Estimates for ideal, clean interfaces

compound  theory  ideal work of separation [J m-2]
TiSi2(111) [Fddd] covered by CsCl-type TmTl(100)  ML-estimated r²SCAN+rVV10  2.9
cubic ZrB12(110) covered by cubic AuZn(100)  ML-estimated r²SCAN+rVV10  3